Estimates, from a fitted model

Columns: ML-estimated Debye temperature [kelvin]; ML-estimated Young's modulus [GPa]
Rh0.9Ru0.1 460 370
CMo$_{2}$In [Fm-3m, #225] 380 230
SrCr$_{2}$Sb$_{2}$ 210 58
Cu0.594Na0.006In0.24Sn0.16 260 100
ZnAsS3 250 46
YCdGaCu$_{2}$Si 340 140
LiFe$_{2}$As$_{2}$ 270 69
SrGa$_{0.23}$Al$_{0.77}$Ge 280 80
SbSe2 170 35
K$_{4}$Sc$_{3}$P$_{7}$O$_{24}$ 480 90
Ta$_{0.58}$Ru$_{1.42}$P 370 280
SrCu4SnSe4S2 230 58
Ti4GeIr2 [Fd-3m] 360 210
DyFe4B4 580 290
Fe3TbGe4 370 160
Mn$_{0.57}$Pt$_{0.43}$ 320 200